These calculated values have been blurred a little, so none is exact

approximate HSE06 gives the B_N substitutional defect and a single H interstitial side by side in h-BN in P63/mmc (remark: B_N–H_i(-3) may not be converged; at or just beyond a band edge in HSE06) an energy of the -1/-3 transition above the valence band top of 5.92 eV.

approximate HSE06 predicts that the La_Zr-N_O complex in monoclinic ZrO2 in P21/c has a reaction energy gain for La_Zr(-1) + N_O(+4) → La_Zr–N_O(+3) of 0.77 eV.